Neural-network predictions for known or invented materials.

Crystal & Method & Remark & ΔE_f [eV/atom] \\
\hline
non-crystalline As21Sb21Se54Te4 & ML-r²SCAN+D3 & a learned potential made the glass & -0.09 \\
non-crystalline Si0.71Sc0.17Mg0.12OxNy (N/(N+O) = 0.22) & ML-r2SCAN & a learned potential made the glass & -2.58 \\
non-crystalline Te0.91Sc0.09OxNy (N/(N+O) = 0.27) & ML-r2SCAN & a learned potential made the glass & -1.27 \\
non-crystalline Ge14Se66Si20 & ML-r²SCAN+D3 & a learned potential made the glass & -0.30 \\